Estimates for ideal, clean interfaces

Within ML-r²SCAN+rVV10, a film of tetragonal Y2BiO2(101) on orthorhombic PtGe(011) is found to have a work of separation W_sep of 1.3 J m-2.
Within ML-r²SCAN+rVV10, a film of tetragonal Ti4O5(100) on tetragonal Nb3B2(111) is found to have a work of separation W_sep of 3.2 J m-2.
Fm-3m Ca(111) on Fm-3m DyH2(110) was studied in ML-r²SCAN+rVV10, where its work of separation W_sep equals 1 J m-2.
P6422 TaSi2(10-10) on Fm-3m Pd(110) was studied in ML-r²SCAN+rVV10, where its work of separation W_sep equals 5.1 J m-2.
Within ML-r²SCAN+rVV10, a film of fcc Ag(111) on tetragonal NbPd3(101) is found to have a work of separation W_sep of 2.8 J m-2.
Within ML-r²SCAN+rVV10, CuAu(101) on Y2Si2O7(111) (thortveitite structure) (remark: this method failed a lab check: a work of adhesion's change between two substrates) is found to have a work of separation W_sep of 0.7 J m-2.
a film of tetragonal Sr4P2O(001) on orthorhombic Si2CN4(100) was studied in ML-r²SCAN+rVV10, where its work of separation W_sep equals 1.1 J m-2.
Cmcm CrB(111) on P-6m2 InSe(0001) was studied in ML-r²SCAN+rVV10 (remark: this method failed a lab check: work of separation), where its work of separation W_sep equals 0.6 J m-2.
Within ML-r²SCAN+rVV10, a film of CsCl-type TbZn(110) on monoclinic ScNbO4(010) (remark: this method failed a lab check: work of separation) is found to have a work of separation W_sep of 1.6 J m-2.
Within ML-r²SCAN+rVV10, a film of orthorhombic Mo2C(111) on hexagonal Nb2AlC(0001) is found to have a work of separation W_sep of 4.5 J m-2.
Within ML-r²SCAN+rVV10, a film of orthorhombic Ag3Sn(100) on cubic Rb2PtCl6(111) (remark: this method failed a lab check: work of separation) is found to have a work of separation W_sep of 0.5 J m-2.
a film of zircon-type GdVO4(100) on tetragonal CuGaS2(101) was studied in ML-r²SCAN+rVV10, where its work of separation W_sep equals 0.5 J m-2.
Within ML-r²SCAN+rVV10, a film of hcp Tl(10-11) on orthorhombic AuSn4(001) is found to have a work of separation W_sep of 0.9 J m-2.
Within ML-r²SCAN+rVV10, a film of tetragonal Hf2Ge(112) on orthorhombic IrSi(010) is found to have a work of separation W_sep of 3.7 J m-2.
Pnma ThS2(100) on P4/nmm BaHCl(101) was studied in ML-r²SCAN+rVV10, where its work of separation W_sep equals 0.8 J m-2.
a film of WC-type ZrTe(10-10) on rhombohedral Sr2NI(10-14) was studied in ML-r²SCAN+rVV10 (remark: this method failed a lab check: work of separation), where its work of separation W_sep equals 0.4 J m-2.
Within ML-r²SCAN+rVV10, a film of tetragonal InGaAs2(100) [zincblende (110)] on spinel ZnCr2O4(110) is found to have a work of separation W_sep of 1.4 J m-2.
Within ML-r²SCAN+rVV10, a film of cubic Yb(110) on orthorhombic ScGe(010) is found to have a work of separation W_sep of 1.5 J m-2.
the WB(112) (α-MoB type)–Cu(001) interface was studied in ML-r²SCAN+rVV10 (remark: this method has passed no lab check, and failed one on pairs that react), where its work of separation W_sep equals 3.6 J m-2.
a film of cubic Pd3Sn(111) on tetragonal Ta5Si3(101) was studied in ML-r²SCAN+rVV10, where its work of separation W_sep equals 3.5 J m-2.
a film of tetragonal CuAl2(101) on monoclinic AlNbO4(001) was studied in ML-r²SCAN+rVV10 (remark: this method failed a lab check: work of separation), where its work of separation W_sep equals 0.8 J m-2.
Within ML-r²SCAN+rVV10, Pm-3n W(111) on P63/mmc Ti2InN(0001) is found to have a work of separation W_sep of 5.1 J m-2.
Within ML-r²SCAN+rVV10, Im-3m K(111) on Pm-3n V3Si(111) is found to have a work of separation W_sep of 0.9 J m-2.
a film of trigonal BeF2(01-11) on rock-salt MgO(100) was studied in ML-r²SCAN+rVV10, where its work of separation W_sep equals 0.9 J m-2.